Estimates from a network trained on simulations for known or invented materials (not simulated directly).

LaNi3 on BAs(001) by ML-r2SCAN -> interface energy per unit area -0.60 J/m2
ScGa2 on top of InP(110) by ML-r2SCAN -> interface energy per unit area 0.26 J/m2
ScAu on c-BN(001) by ML-r2SCAN -> interface energy per unit area 2.01 J/m2
NbPtSi on top of GaSb(001) by ML-r2SCAN -> interface energy per unit area 1.10 J/m2
TaRu on top of Ga2AsSb(001) by ML-r2SCAN -> interface energy per unit area 0.48 J/m2
BePd on top of Si(110), with segregated Ge by ML-r2SCAN -> interface energy per unit area 0.68 J/m2
BaGe6 on F-terminated diamond(001) by ML-r2SCAN -> interface energy per unit area -3.84 J/m2
Y5Ge3 on top of BAs(001) by ML-r2SCAN -> interface energy per unit area -0.27 J/m2
Zr5Te4 on top of 4H-SiC(000-1) by ML-r2SCAN -> interface energy per unit area 1.72 J/m2
Mo3Si on top of 4H-SiC(000-1) by ML-r2SCAN -> interface energy per unit area 2.21 J/m2
ScB12 on top of GaP(001) by ML-r2SCAN -> interface energy per unit area 1.37 J/m2
ZrNi2Ga on top of 4H-SiC(000-1) by ML-r2SCAN -> interface energy per unit area 1.33 J/m2
TiSb on top of Ge(110) by ML-r2SCAN -> interface energy per unit area 0.65 J/m2
PdSi on top of BeTe(001) by ML-r2SCAN -> interface energy per unit area 0.91 J/m2
Mo2B on top of AlGaSb2(001) by ML-r2SCAN -> interface energy per unit area 1.45 J/m2
HfMo2 on β-Ga2O3(001) by ML-r2SCAN -> interface energy per unit area -1.96 J/m2
TaAl3 on top of CdZnTe2(001) by ML-r2SCAN -> interface energy per unit area 1.23 J/m2
Er on ZnTe(110) by ML-r2SCAN -> interface energy per unit area -2.08 J/m2
VB on top of Si(001) by ML-r2SCAN -> interface energy per unit area 2.11 J/m2
MgRh on top of ZnO(0001) by ML-r2SCAN -> interface energy per unit area 0.00 J/m2
La3Sn7 on top of CdS(0001) by ML-r2SCAN -> interface energy per unit area -1.02 J/m2
VIr3 on top of Si(111), with segregated B by ML-r2SCAN -> interface energy per unit area -0.02 J/m2
V3Sn on top of AlN(0001) by ML-r2SCAN -> interface energy per unit area 2.18 J/m2
Ir2P on top of AlGaSb2(001) by ML-r2SCAN -> interface energy per unit area 0.41 J/m2